Estimated by a model fitted to DFT

At the ML-predicted r2SCAN+rVV10 level, YGe(001) on top of BaMoO3(100) shows a work of separation of 2.2 J/m².

According to ML-predicted r2SCAN+rVV10, TaB(010) on top of Ni3C(10-14) has a work of separation of 5.7 J/m².

At the ML-predicted r2SCAN+rVV10 level, Bi(01-12) on top of TaSe3(10-1) shows a work of separation of 0.3 J/m².

At the ML-predicted r2SCAN+rVV10 level, I4/mcm Ir3Si(101) on P-3m1 ZrTe2(0001) shows a work of separation of 1.1 J/m².

According to ML-predicted r2SCAN+rVV10, CuAu(001) on top of PdAs2(111) has a work of separation of 2.7 J/m².

At the ML-predicted r2SCAN+rVV10 level, P42/mnm TaO2(110) on P4/mcc NbTe4(100) shows a work of separation of 0.6 J/m².

According to ML-predicted r2SCAN+rVV10, LiZn(111) on top of WC(10-11) has a work of separation of 2.7 J/m².

According to ML-predicted r2SCAN+rVV10, ZrRh3(100) on top of FeAs2(101) (remark: this method failed a lab check: work of separation) has a work of separation of 3.6 J/m².

According to ML-predicted r2SCAN+rVV10, Cs(110) on top of Ta2N(10-10) has a work of separation of 0.9 J/m².

At the ML-predicted r2SCAN+rVV10 level, Ni3C(10-14) on top of ScSi(010) shows a work of separation of 4 J/m².

At the ML-predicted r2SCAN+rVV10 level, Ta2B(211) on top of SrMg(100) shows a work of separation of 2.5 J/m².

At the ML-predicted r2SCAN+rVV10 level, NiSi2(111) on top of WP2(021) shows a work of separation of 1.5 J/m².

At the ML-predicted r2SCAN+rVV10 level, NiSi2(111) on top of SrCaGe(100) (remark: this method failed a lab check: work of separation) shows a work of separation of 1.2 J/m².

At the ML-predicted r2SCAN+rVV10 level, the Ni(111)/monazite-structured LaPO4(010) interface (remark: this method failed a lab check: a work of adhesion's change between two substrates) shows a work of separation of 0.8 J/m².

According to ML-predicted r2SCAN+rVV10, SrCaGe(001) on top of cubic CuI(111)A has a work of separation of 0.8 J/m².

According to ML-predicted r2SCAN+rVV10, I4/mcm Ir3Si(110) on Fm-3m Co2FeAl(110) has a work of separation of 4.9 J/m².

At the ML-predicted r2SCAN+rVV10 level, TmNiSb(110) on top of La2Zr2O7(110) shows a work of separation of 1 J/m².

According to ML-predicted r2SCAN+rVV10, NbSi2(10-10) on top of Ni2B(101) has a work of separation of 4.7 J/m².

According to ML-predicted r2SCAN+rVV10, Pd4S(001) on top of CdO(100) (remark: this method failed a lab check: work of separation) has a work of separation of 1.6 J/m².

According to ML-predicted r2SCAN+rVV10, Cd(0001) on top of HfSi2(010) has a work of separation of 2.1 J/m².

According to ML-predicted r2SCAN+rVV10, Pbam Ca2SnO4(010) on R-3m YOF(0001) has a work of separation of 0.9 J/m².

According to ML-predicted r2SCAN+rVV10, cubic ZrO2(111) on top of RuSi(110) has a work of separation of 1.2 J/m².

At the ML-predicted r2SCAN+rVV10 level, K2SO4(100) on top of Cu2HgGeS4(103) shows a work of separation of 0.5 J/m².

According to ML-predicted r2SCAN+rVV10, MgAu(110) on top of Ti(10-10) has a work of separation of 2.8 J/m².